# Approximate values from a learned model for real and hypothetical materials (not calculations)

[ML-DFT (r2SCAN)] V5GaSc2 (space group I4/mmm): net moment = 0.00 μB/atom
[ML-DFT (r2SCAN)] NbSbCr2 (space group Fm-3m): net moment = 1.07 μB/atom
[ML-DFT (r2SCAN)] Li8CaNb6Sb2P2O28 (space group P2_1/c): net moment = 0.00 μB/atom
[ML-DFT (r2SCAN)] Zr6Zn6P6O5 (space group P-3m1): net moment = 0.00 μB/atom
[ML-DFT (r2SCAN)] Sc8Nb16Ni6Os3 (space group P31m): net moment = 0.00 μB/atom
[ML-DFT (r2SCAN)] Ni2HgTeS6 (space group R-3): net moment = 0.00 μB/atom
[ML-r²SCAN+rVV10] TbTe2I5 (space group C2/m) (remark: 4f moments left out): net moment = 0.00 μB/atom
[ML-DFT (r2SCAN)] CuZnIn (space group Pmmm): net moment = 0.00 μB/atom
[ML-r²SCAN+U] Ga2MoO6 (space group Pmn2_1): net moment = 0.00 μB/atom
[ML-r²SCAN+rVV10] CaB2O4 (space group P21/c): net moment = 0.00 μB/atom
[ML-r²SCAN+rVV10] Li4In2SbTe2I3 (space group P-4m2): net moment = 0.00 μB/atom
[ML-DFT (r2SCAN)] S4LaAg5 (space group P4/mmm): net moment = 0.00 μB/atom